Estimates, from a fitted model

# ML-estimated band gap [electron volts]; ML-estimated thermal conductivity k [W/m·K]; ML-estimated θ_D [K]; ML-estimated formation enthalpy [eV atom⁻¹]
CaCuSF (P4/nmm, #129) 3.2, 1.99, 383, -2.29
PbS₀.₈Se₀.₂ 0.36, 1.41, 181, -0.50
BaZrV₂Pb₂O₁₂ 2.2, 1.90, 303, -2.30
Yb₀.₄Ho₁.₆O₃ 4.6, 4.96, 393, -3.94
PbHgGeSe₄ 1.5, 0.426, 156, -0.36
PbTe₀.₄₂₇₅O₀.₀₂₂₅Se₀.₃₅S₀.₂ 0.35, 0.87, 168, -0.44
RbMn₂SbS₄ 1.8, 1.15, 218, -0.89
Cu1.8Ag0.2ZnSnSe4 1.0, 2.44, 242, -0.48